Machine-learning estimates, not calculations

At the ML-HSE06 level, Al on Hf's site next to Cd on Hf's site in HfZrO4 (Pc) (an ordered alloy) shows an E_bind (Al(Hf)⁻ + Cd(Hf)²⁻ -> (Al(Hf)-Cd(Hf))³⁻, positive = bound) of -0.01 eV.

According to estimated HSE06, O on N's site next to P on Al's site in wurtzite AlN (P63mc) has an E_bind (O(N)⁻ + P(Al)²⁻ -> (O(N)-P(Al))³⁻, positive = bound) of 2.27 eV.

At the surrogate HSE06 level, the (B(Si)–Al(C)) defect complex in 4H-CSi shows an E_bind (Al(C)²⁺ + B(Si)⁻ -> (Al(C)-B(Si))⁺, positive = bound) of 2.62 eV.

According to estimated HSE06, the (Hᵢ–Re(Si)) defect complex in β-N₄Si₃ has an E_bind (E_F at the CBM, positive = bound) of -0.2 eV.

According to estimated HSE06, the (Va(As)–Fe(Ga)) defect complex in zinc-blende AsGa (No. 216) has an E_bind (Fe(Ga)⁰ + Va(As)⁺ + h⁺ -> (Fe(Ga)-Va(As))²⁺, positive = bound) of 0.82 eV.

At the estimated HSE06 level, Sn on Ga's site next to Zr on Ga's site in wurtzite GaN (P63mc) shows an E_bind (Sn(Ga)⁺ + Zr(Ga)⁺ + 2 e⁻ -> (Sn(Ga)-Zr(Ga))⁰, positive = bound) of -0.28 eV.

According to surrogate HSE06, Hf on Ce's site next to interstitial Li in ceria (CeO2) (Fm-3m) has an E_bind (neutral pair from neutral constituents, positive = bound) of 0.36 eV.

At the surrogate HSE06 level, the (Cuᵢ–N(Si)) defect complex in diamond cubic Si shows an E_bind (N(Si)⁻ + Cuᵢ⁺ -> (N(Si)-Cuᵢ)⁰, positive = bound) of 1.51 eV.

According to surrogate HSE06, the (Zr(In)–As(In)) defect complex in zinc-blende InP (No. 216) has an E_bind (E_F at the VBM, positive = bound) of -0.51 eV.

At the estimated HSE06 level, the (Sc(In)–Mo(In)) defect complex in bixbyite In₂O₃ shows an E_bind (neutral pair from neutral constituents, positive = bound) of 0.05 eV.

At the surrogate HSE06 level, the (Cᵢ–Ta(Hf)) defect complex in monoclinic HfO₂ shows an E_bind (Ta(Hf)⁻ + Cᵢ²⁻ -> (Ta(Hf)-Cᵢ)³⁻, positive = bound) of 0.58 eV.

According to estimated HSE06, the (Siᵢ–B(Si)) defect complex in zinc-blende Si₀.₅Ge₀.₅ (ordered mixed crystal) has an E_bind (B(Si)⁻ + Siᵢ²⁺ -> (B(Si)-Siᵢ)⁺, positive = bound) of 1.31 eV.